## CeCuSe2 [No. 14]
ML-r²SCAN results
bulk-to-shear modulus ratio: 1.9

## MgZrCd2Sn2Bi4 [No. 166]
ML-r2SCAN+rVV10 results
cohesive energy with SOC: 2.6 eV/atom